Estimates, from a fitted model

For each compound: ML-estimated volume per atom [Å^3]; ML-estimated Debye temperature θ_D [K]; ML-estimated formation enthalpy [eV/at.]; ML-estimated elastic modulus [gigapascals]; ML-estimated melting point T_m [K]
Ba2Mn7F18, 14.0, 351, -3.23, 70, 1200
ZrTi0.1Ni0.9Sn, 19.1, 360, -0.68, 169, 1600
Mg3TeAs2Pb3O14, 14.1, 331, -1.86, 90, 1300
LaAs2C4N2Cl2O6, 18.9, 217, -1.10, 23.9, 690
SrYbSi2Ga2O2N5, 12.4, 519, -1.73, 210, 2000
CeAs2, 23, 275, -1.14, 114, 1700
AgB2, 10.0, 531, 0.17, 230, 1500
NaWSe4, 27, 141, -0.54, 20.8, 800
LaGaSe7Ge2, 26, 208, -0.88, 48.0, 1100
Dy0.8Ho5.2FeBi2, 27, 189, -0.58, 81, 1500
Zn2O, 14.0, 291, -0.97, 67, 1200
Cd0.92Zn0.08Te0.96Se0.04, 33, 165, -0.52, 39.8, 1300
Ga3P0.75As0.25O7, 11.2, 530, -2.28, 173, 1700
LiPr2TaO6, 12.7, 386, -3.38, 150, 2100
CuHg(OSiN)4, 12.3, 506, -1.59, 158, 1600
Yb5Hg3, 29, 138, -0.50, 45.6, 1000
MnNi5.88Cu0.12O8, 9.5, 550, -1.36, 210, 1800
Ru2P2H4PbO10, 10.8, 358, -1.55, 81, 1000
SrO2Sn2, 21, 241, -1.84, 66, 1200
SrH4C6N2O7, 11.0, 326, -1.00, 32.0, 640
KBaCO3F, 17.0, 297, -2.63, 51, 1300
GdCu3(OH)6Br3, 13.0, 274, -1.30, 47.5, 840
F26Hg7Sr6, 15.1, 241, -2.77, 59, 1100
VSc7Cl12, 23, 293, -2.11, 47.2, 1100